Values estimated by a neural network for possibly hypothetical materials.

## Dy-Cu-Al compound DyCu₂Al₂ (I4/mmm)
ML-r2SCAN meta-GGA results
elastic stiffness constant C44: 60.7 GPa

## barium platinum indium antimonide (Ba₂Pt₂InSb₃) (Cm)
ML-r2SCAN meta-GGA results
elastic stiffness constant C44: 34.1 GPa

## Hf3SbS8 (R-3m)
ML-r²SCAN+rVV10 results
elastic stiffness constant C44: 5.9 GPa

## Sc-Zr-In compound Sc₃Zr₃In₂ (Pmmm)
ML-r2SCAN meta-GGA results
elastic stiffness constant C44: 64.9 GPa